Machine-learning estimates, not calculations

formula; system; theory; remark; transition level for +3/+2 relative to the VBM [eV]
polar orthorhombic HfO2; N-on-O substitution immediately neighbouring a single Sc atom replacing Hf; ML-estimated HSE06; shallow levels aren't counted; 1.34